Machine-learning estimates for materials that may not exist.

* tetragonal Ba3 Ca1 S4 (space group P4/mmm, no. 123): ML-r2SCAN+rVV10 elastic modulus c44 14.8 GPa
* hexagonal Bi1 Nb2 V3 (space group P63/mmc, no. 194): ML-r2SCAN elastic modulus c44 54.2 GPa
* hexagonal B6 Nb1 Zr2 (space group P6/mmm, no. 191): ML-r2SCAN elastic modulus c44 240.4 GPa
* Hf2Sc8Te16C (space group P-6m2): ML-r2SCAN+rVV10 elastic modulus c44 21.3 GPa
* Ir3O4 (space group C2/m): ML-r2SCAN elastic modulus c44 91.0 GPa
* tetragonal Ga2 Nb1 Rh1 (space group P4/mmm, no. 123): ML-r2SCAN elastic modulus c44 102.6 GPa
* monoclinic Al1 Au4 Cd8 In2 Zr3 (space group C2/m, no. 12): ML-r2SCAN elastic modulus c44 39.8 GPa
* tetragonal In4 Mg1 Ta5 (space group P4/mmm, no. 123): ML-r2SCAN elastic modulus c44 87.8 GPa
* NaLa2AlO6 (space group R-3): ML-r2SCAN+U elastic modulus c44 54.0 GPa
* cubic Bi2 Ge2 O7 (space group Fd-3m, no. 227): ML-r2SCAN elastic modulus c44 97.9 GPa
* triclinic In2 S1 Te8 Y4 (space group P-1, no. 2): ML-r2SCAN+rVV10 elastic modulus c44 17.2 GPa
* tetragonal Mn1 Ni2 Sb10 Sc6 Y9 (space group P4mm, no. 99): ML-r2SCAN elastic modulus c44 41.7 GPa
* tetragonal In1 La4 Zn1 (space group P4/mmm, no. 123): ML-r2SCAN elastic modulus c44 30.7 GPa
* trigonal As25 S3 Sr40 Te2 (space group P31m, no. 157): ML-r2SCAN+rVV10 elastic modulus c44 21.4 GPa
* tetragonal Au2 Sc1 Y2 (space group P4/mbm, no. 127): ML-r2SCAN elastic modulus c44 27.8 GPa
* cubic Al1 Au1 La1 Y1 (space group F-43m, no. 216): ML-r2SCAN elastic modulus c44 24.5 GPa
* monoclinic B1 Li1 Se2 (space group Cc, no. 9): ML-r2SCAN elastic modulus c44 21.0 GPa
* orthorhombic Fe6 Ga5 Zr2 (space group Immm, no. 71): ML-r2SCAN elastic modulus c44 60.8 GPa
* Co5S2 (space group C2/c): ML-r2SCAN elastic modulus c44 60.3 GPa
* Ba6MgAl2 (space group Immm): ML-r2SCAN elastic modulus c44 7.5 GPa
* Pt2Rh4PdSn (space group Pmc21): ML-r2SCAN elastic modulus c44 75.5 GPa
* CoNi3Rh4S16 (space group Pc): ML-r2SCAN+rVV10 elastic modulus c44 67.3 GPa
* trigonal O2 Sc2 Se1 (space group P-3m1, no. 164): ML-r2SCAN elastic modulus c44 83.6 GPa
* orthorhombic Al1 S1 Y2 (space group Cmcm, no. 63): ML-r2SCAN elastic modulus c44 48.6 GPa
* Cr6Te2O (space group C2/m): ML-r2SCAN elastic modulus c44 39.1 GPa
* monoclinic C4 Cs1 Ni1 Sr2 (space group C2/m, no. 12): ML-r2SCAN elastic modulus c44 10.5 GPa
* orthorhombic As1 Ge1 Ni2 (space group Pmmn, no. 59): ML-r2SCAN elastic modulus c44 70.5 GPa
* triclinic F20 Pd3 Zn4 (space group P-1, no. 2): ML-r2SCAN elastic modulus c44 32.0 GPa
* monoclinic C3 N4 Ti8 (space group C2/m, no. 12): ML-r2SCAN elastic modulus c44 176.6 GPa
* hexagonal Co1 Ir2 Ni2 (space group P-6m2, no. 187): ML-r2SCAN elastic modulus c44 90.6 GPa
* La2SnS (space group Pn-3m): ML-r2SCAN+rVV10 elastic modulus c44 19.2 GPa
* trigonal Al2 La1 Mg1 Zn2 (space group P-3m1, no. 164): ML-r2SCAN elastic modulus c44 46.1 GPa